However they are worded, all statements below give machine-learned estimates of the named method's results, not calculations or measurements. Some random noise has been added.

Evaluating the interfacial work of separation for Cu(111) on NiSi(011) (MnP structure) with 0.54 ML of C where the two meet (remark: this method has passed no lab check, and failed one on pairs that react) with ML-predicted r2SCAN+rVV10 gives 2.5 J/m2.
In the case of CoAl(110) bonded to WSi-terminated W5Si3(110) (W5Si3 structure) with a sheet density of 1.2e15 F atoms per cm² in between (remark: this method has passed no lab check, and failed one on pairs that react), the work of adhesion (energy per area to part the interface into relaxed surfaces, leaving the impurity where the energy is lower) from ML-predicted r2SCAN+rVV10 is about 1.0 J/m2.
Entry for an overlayer of Bi(0001) on Mo2C(111) (ζ-Fe2N structure) with F at 1 monolayer coverage at the buried interface (remark: this method has passed no lab check, and failed one on pairs that react): ML-predicted r2SCAN+rVV10 relaxed work of separation (impurity left on the energetically preferred surface) = 0.7 J/m2.
When the Rh(001)/HfO2(101) (tetragonal zirconia structure) stack with B at 0.60 monolayer coverage between the layers (remark: this method failed a lab check: a work of adhesion's change between two substrates) is treated with ML-predicted r2SCAN+rVV10, the impurity-modified work of separation is 1.99 J/m2.
In the ML-predicted r2SCAN+rVV10 description of CuAu(101) on SnO2(101) (rutile structure) with a sheet density of 4.4e14 H atoms per cm² trapped beneath the film (remark: this method failed a lab check: a work of adhesion's change between two substrates), the relaxed film-substrate work of separation is about 0.75 J/m2.
